Estimates, from a fitted model

ML-estimated formation enthalpy [eV/atom]
KTmCd₄P₄: -0.59
Cd₂Pt: -0.32
ZrCo₅ (space group #216): -0.21
Yb₃Br: -1.0
SO (sulfur monoxide): -0.9
VGaS₂: -1.0
Tl₄Ni₇V₆S₂₄: -0.66
BiSeCl (bismuth selenochloride): -0.67
ReH4S4N: -0.27
NiH₂ (nickel dihydride): 0.01
CuPb₃: 0.06
Ba2SrP2O8: -3.3
Hf₄P₃: -1.3
In3Os2: 0.09
Cs₃As₂Cl₉: -1.5
Er₀.₀₂Ce₀.₉₈SrO₂.₉₇₅: -3.5
TlAg5Te2Se: -0.18
C₆H₄AlI: 0.02
K₂PdBr₀.₉Cl₃.₁: -1.6
Sr₃Ca₆C₃Se₄S₁₁: -1.5
KInI₄: -1.0
Sr₃P₂ (strontium phosphide): -1.2
Cs₂KErCl₆: -2.5
RhV₃O₉: -2.1